Task: estimate the ML-r²SCAN result for a (110) slab of ordered MnGe<sub>0.5</sub>Si<sub>0.5</sub> (Fm-3m).
Answer: surface energy 0.95 J/m2

Q: What does ML-r2SCAN+rVV10 give for a-Zn<sub>41.5</sub>Hf<sub>5.7</sub>O<sub>52.8</sub> (remark: a learned potential made the glass)?
A: The formation energy is -1.90 eV/atom.

Q: What does ML-r2SCAN+rVV10 give for AgNiSeS<sub>3</sub> (R3) (remark: without LO-TO splitting)?
A: The highest zone-center phonon frequency is 372 cm-1.

Q: What does ML-r2SCAN+rVV10 with HSE06 band edges give for P3121 BiPO4(10-10) on I4/mmm Ba2HfS4(001)?
A: The valence offset (film less substrate) is -1.93 eV.

Task: estimate the ML-r2SCAN+rVV10 with HSE06 band edges result for a TbN(100)/MgSe<sub>2</sub>(100) junction (remark: 4f levels left out).
Answer: valence offset (film less substrate) 1.27 eV

Task: estimate the ML-r²SCAN result for a neutral V<sub>Bi</sub> center in BiB<sub>3</sub>O<sub>6</sub> (Pca2<sub>1</sub>) (Bi-rich).
Answer: formation energy 7.68 eV

Q: What does ML-r²SCAN give for InP3 on GaSb(110)?
A: The interface energy is 0.66 J/m².

Q: What does ML-r2SCAN+rVV10 give for FeSe<sub>2</sub>(001) with a SrZnO<sub>2</sub>(100) overlayer (remark: this method failed a lab check)?
A: The work of separation is 1.05 J/m².

Task: estimate the ML-HSE06+SOC result for the interface of InGaP (In content 18.75%) with CdS<sub>0.6875</sub>Se<sub>0.25</sub>Te<sub>0.0625</sub>, (110) orientation, at the in-plane lattice constant of Ge (remark: this method failed a lab check).
Answer: hole barrier from the first layer into the second 0.39 eV

Q: What does ML-HSE06 give for Mg<sub>3</sub>BO<sub>3</sub>P (P6<sub>3</sub>/mmc)?
A: The electronic permittivity is 3.97.

Q: What does ML-r2SCAN+rVV10 give for SnAg<sub>2</sub>I<sub>2</sub>Br<sub>2</sub> (Pca2<sub>1</sub>)?
A: The formation energy is -0.49 eV/atom.

Q: What does ML-r2SCAN and r2SCAN+rVV10 give for Sr<sub>18</sub>Te<sub>9</sub>Se<sub>4</sub>S<sub>3</sub>O<sub>2</sub> (C2/m)?
A: The electronic permittivity is 5.01.

Q: What does ML-r²SCAN give for Pt<sub>2</sub>ZnAlMg<sub>19</sub>Ba<sub>2</sub> (R3m)?
A: The phonon-limited resistivity at 300 K is 38.4 μΩ cm.

Task: estimate the ML-r²SCAN result for a neutral Co vacancy in Co7Se2 (P21/c) (Co-rich).
Answer: formation energy 0.21 eV

Task: estimate the ML-r²SCAN result for a (01-11) slab of GaFe<sub>4</sub>Ta (P-3m1).
Answer: work function 4.17 eV

Task: estimate the ML-r2SCAN+rVV10 result for the (0001) surface of YAlTe3 (P-31m).
Answer: surface energy 0.11 J/m2